ML-r2SCAN gives amorphous Ga73Ti27 oxide (remark: a learned potential made the glass) a formation energy of -2.48 eV/atom.

ML-r2SCAN+D3 gives a-Se0.6Te0.4 (remark: a learned potential made the glass) a formation energy of 0.08 eV/atom.